Estimates, from a fitted model

# ML-estimated bandgap [electron volts]; ML-estimated volume per atom V₀ [Å³]; ML-estimated highest Γ-point phonon frequency [meV]
LiTaCu2Se4 (space group P-42m) 2.37, 24, 46.4
RbBe1.9Mg0.1B3O7 7.32, 11.4, 187
Dy(YbS2)3 1.84, 23, 39.4
Sr3SnGeSb2S9 1.92, 26, 48.6
ordered In0.25Al0.75N 3.98, 11.5, 95.8
Fe2SiS0.08Se3.92 0.80, 21, 61.2
orthorhombic Al5P3Te3 (space group #25) 1.83, 25, 58.0
K2Co0.05Pt0.95I6 1.35, 38, 23.7